Estimates, from a fitted model

Columns: ML-estimated band gap [electron volts]; ML-estimated volume per atom [Å³]; ML-estimated static dielectric constant
Cu1.23Ag0.77ZnSnO4 is 1.85 13.26 9.7
MnCs2I3 is 3.70 45.5 6.4
Ba2.97Ca0.03AlP3 is 1.21 30.3 18.1
Rb2MgGe3Se8 is 2.15 29.5 9.1
Mg0.16S4Zn1.84CuGa is 2.76 19.35 8.6
TlSc3GeTe7 is 0.46 29.8 24.3
LuKSe2 is 3.28 27.7 10.7
Ge0.14Pb0.86Se is 0.25 28.2 212
Na2Al2SiS6 (Cc) is 4.05 22.6 7.5
H6Pt2SI5N2 is 1.30 21.2 7.0
Sr3Se3IO8 is 4.04 17.38 9.1
Li2Zn0.3Mg0.7GeSe4 is 2.20 23.5 8.5
ZnTa2Ca3O9 is 4.54 12.14 29.4
TeBr4 is 2.41 35.4 8.7
Sn2As2S is 0.68 24.2 28.8
CdIn2SiS6 is 2.83 23.2 11.0
NbCaAsO2 is 0.84 15.69 31.9
SrZnPbS4 (Ama2) is 2.22 25.0 14.0
Bi2Pb2O7 is 1.81 14.48 35.9
Mg2Ag0.9Cu0.1GaS4 is 3.07 21.8 7.4
Y4SiO8 is 6.10 13.27 12.8
BeYPO is 2.12 14.49 15.4
AsBiCd3S3 is 1.31 24.7 20.8
KSc0.95V0.05Se2O6 is 4.23 15.83 8.7